Estimates for ideal, clean interfaces

trigonal MgCl2(0001)/zircon-type TbVO4(100) interface
functional: surrogate r²SCAN+rVV10
interfacial work of separation: 0.31 J/m²

cubic TiIr3(100)/cubic Ca(100) interface
functional: surrogate r²SCAN+rVV10
interfacial work of separation: 3.23 J/m²

anti-ThCr2Si2-type Gd2BiO2(001)/tetragonal Mo2B(001) interface
functional: surrogate r²SCAN+rVV10
interfacial work of separation: 3.52 J/m²

rhombohedral Y2C(0001)/cubic Li2Te(111) interface
functional: surrogate r²SCAN+rVV10
remark: this method failed a lab check: work of separation
interfacial work of separation: 0.65 J/m²

cubic SrO(100)/cubic CaO(100) interface
functional: surrogate r²SCAN+rVV10
interfacial work of separation: 0.55 J/m²

tetragonal YB4(001)/hexagonal Nb3Se4(10-10) interface
functional: surrogate r²SCAN+rVV10
interfacial work of separation: 2.07 J/m²

orthorhombic SiSe2(110)/cubic GaAs(100) interface
functional: surrogate r²SCAN+rVV10
interfacial work of separation: 0.31 J/m²

Fm-3m Co(111) on Fd-3m Pd13Te3(111)
functional: surrogate r²SCAN+rVV10
interfacial work of separation: 2.91 J/m²

cementite-type Cr3C(010)/orthorhombic InI(001) interface
functional: surrogate r²SCAN+rVV10
remark: this method failed a lab check: work of separation
interfacial work of separation: 1.82 J/m²

R-3m Ba2NF(0001) on I41/a SrZnF4(112)
functional: surrogate r²SCAN+rVV10
interfacial work of separation: 1.15 J/m²

hexagonal MgB2(0001)/4H SiC(0001)A interface
functional: surrogate r²SCAN+rVV10
remark: this method failed a lab check: work of separation
interfacial work of separation: 4.83 J/m²

tetragonal TiSb2(101)/trigonal TiTe2(0001) interface
functional: surrogate r²SCAN+rVV10
interfacial work of separation: 0.59 J/m²

cubic InP(100)/tetragonal ThOS(001) interface
functional: surrogate r²SCAN+rVV10
interfacial work of separation: 0.79 J/m²

CuPd(110) on HfO2(100) (polar orthorhombic hafnia structure)
functional: surrogate r²SCAN+rVV10
remark: this method failed a lab check: a work of adhesion's change between two substrates
interfacial work of separation: 1.27 J/m²

orthorhombic Co2Si(001)/bcc Mo(100) interface
functional: surrogate r²SCAN+rVV10
interfacial work of separation: 4.79 J/m²

AlB2-type YSi2(11-20)/L-Mg2NF(001) interface
functional: surrogate r²SCAN+rVV10
remark: this method failed a lab check: work of separation
interfacial work of separation: 0.86 J/m²

tetragonal TiGa3(112)/rutile IrO2(100) interface
functional: surrogate r²SCAN+rVV10
interfacial work of separation: 3.69 J/m²

Cmce Ga(111) on P4/mmm TiAl(001)
functional: surrogate r²SCAN+rVV10
interfacial work of separation: 4.28 J/m²

CrB-type TaB(010)/hexagonal CuS(0001) interface
functional: surrogate r²SCAN+rVV10
interfacial work of separation: 4.01 J/m²

body-centered tetragonal In(101)/L12 NbRh3(100) interface
functional: surrogate r²SCAN+rVV10
interfacial work of separation: 3.55 J/m²

P63/mmc Dy(0001) on Fm-3m Al(100)
functional: surrogate r²SCAN+rVV10
interfacial work of separation: 2.6 J/m²

Fm-3m La(111) on I4/mmm KAgO(110)
functional: surrogate r²SCAN+rVV10
remark: this method failed a lab check: work of separation
interfacial work of separation: 1.92 J/m²

cubic LaCd(111)/cubic BaF2(111) interface
functional: surrogate r²SCAN+rVV10
remark: this method failed a lab check: work of separation
interfacial work of separation: 0.65 J/m²

V-ended SrVO3(001) (cubic perovskite structure) with an Y(0001) overlayer
functional: surrogate r²SCAN+rVV10
remark: this method has passed no lab check, and failed one on pairs that react
interfacial work of separation: 3.37 J/m²

AlF3(10−10) (rhombohedral trifluoride structure) with a Ni(001) overlayer
functional: surrogate r²SCAN+rVV10
remark: this method failed a lab check: a work of adhesion's change between two substrates
interfacial work of separation: 0.31 J/m²

Pm-3m TiIr3(100) on Pa-3 RuS2(100)
functional: surrogate r²SCAN+rVV10
remark: this method failed a lab check: work of separation
interfacial work of separation: 3.49 J/m²

tetragonal YSi2(103)/fcc Al(110) interface
functional: surrogate r²SCAN+rVV10
interfacial work of separation: 1.45 J/m²

rock-salt ThP(100)/tetragonal Zr2Ni(211) interface
functional: surrogate r²SCAN+rVV10
interfacial work of separation: 2.46 J/m²

CsCl-type PrHg(110)/hexagonal AlN(11-20) interface
functional: surrogate r²SCAN+rVV10
remark: this method failed a lab check: work of separation
interfacial work of separation: 1.49 J/m²

Cmc21 MoP2(010) on C2/m TaSb2(001)
functional: surrogate r²SCAN+rVV10
interfacial work of separation: 2.29 J/m²

I4/mcm Nb5Si3(100) on P42/mnm MoO2(001)
functional: surrogate r²SCAN+rVV10
interfacial work of separation: 3.06 J/m²

R-3m SrSn2As2(0001) on P42/nmc ZrO2(101)
functional: surrogate r²SCAN+rVV10
remark: this method failed a lab check: work of separation
interfacial work of separation: 0.39 J/m²